Calculated results with some random noise added

Q: What does approximate HSE06 give for C on the Si site next to C at a Si site in α-quartz SiO2 (remark: C_Si–C_Si(0) may not be converged)?
A: The binding energy with pair and constituents neutral is -0.32 eV.

Q: What does approximate HSE06 give for an empty Ga lattice site immediately neighbouring B at a site normally held by Ga in zinc-blende GaAs (remark: B_Ga–v_Ga can rearrange into a lower defect; v_Ga can rearrange into a lower defect)?
A: The binding energy of the complex formed via B_Ga(0) + v_Ga(-1) → B_Ga–v_Ga(-1) is -0.15 eV.

Task: estimate the approximate HSE06 hybrid DFT result for a vanadium atom occupying a silicon lattice site neighboring a boron atom occupying a carbon lattice site in 4H-carborundum.
Answer: binding energy Eb (neutral defects, > 0 is attractive) 2.08 eV

Q: What does approximate HSE06 give for a complex of magnesium on the aluminum site and a H_i interstitial in α-Al2O3?
A: The pair binding energy (Mg_Al(-1) + H_i(-1) → Mg_Al–H_i(-2)) is -0.4 eV.

Q: What does approximate HSE06 give for F on O's site next to interstitial H in o-HfO2 [Pca21]?
A: The binding energy for all-neutral constituents is 3.77 eV.

Q: What does approximate HSE06 give for the nearest-neighbour configuration of the Cl_O substitutional defect and Si at a site normally held by Zr in monoclinic ZrO2 [P21/c]?
A: The binding energy (positive if they attract) (between neutral defects) is 1.37 eV.

Q: What does approximate HSE06 give for Ga on Hf's site next to La on Zr's site in Hf0.5Zr0.5O2 in hafnia's polar orthorhombic form, with Hf and Zr in alternate (001) planes (remark: some electrons of Ga_Hf–La_Zr(-4) may be the host's own; the host may rearrange around Ga_Hf–La_Zr(-4); some electrons of Ga_Hf(-3) may be the host's own; the host may rearrange around Ga_Hf(-3))?
A: The binding energy (positive if they attract) (Fermi level at the conduction band's bottom) is -0.47 eV.

Task: estimate the approximate HSE06 result for a complex of yttrium substituting for aluminum and zinc replacing an aluminum atom in wurtzite AlN.
Answer: binding energy in the neutral charge state 0.3 eV

Task: estimate the approximate HSE06 result for a vacancy left by a missing O atom adjacent to a single La vacancy in rhombohedral perovskite LaAlO3.
Answer: binding energy (positive if they attract) (v_La(0) + v_O(+2) → v_La–v_O(+2)) 0.56 eV

Task: estimate the approximate HSE06 result for Si on the Ga site beside F on the O site in β-Ga2O3.
Answer: energy gain upon F_O(+1) + Si_Ga(+1) → F_O–Si_Ga(+2) -1.04 eV

Q: What does approximate HSE06 give for O on C's site next to P on C's site in C [Fd-3m]?
A: The fixed-charge binding energy for O_C(-1) + P_C(+1) → O_C–P_C(0) is 3.32 eV.

Task: estimate the approximate HSE06 result for Zn substituting for Ga beside substitutional W on the In sublattice in InGaZnO4 [P2/m] (an ordered alloy) (remark: W_In(+3) may not be converged).
Answer: reaction energy gain for W_In(+3) + Zn_Ga(-1) → W_In–Zn_Ga(+2) 0.74 eV